Machine-learning estimates, not calculations

compound; symmetry; case; theory; binding energy of the complex for neutral pair from neutral constituents (positive = bound) [eV]
monoclinic ZrO2; P21/c; C on Zr's site next to Nb on Zr's site; ML-predicted DFT-HSE06; 0.31